Ca$_2$Mn$_2$P$_2$Sn (space group #12)
functional: ML-r2SCAN
relative change in magnetic moment per unit volumetric strain, (dM/M)/(dV/V): 0.5

monoclinic CuAl(11$\bar{2}$)/orthorhombic Si$_2$N$_2$O(110) contact
functional: ML-r²SCAN+rVV10 with HSE06 band edges
remark: this method failed a lab check
Schottky barrier height for holes: 3.0 eV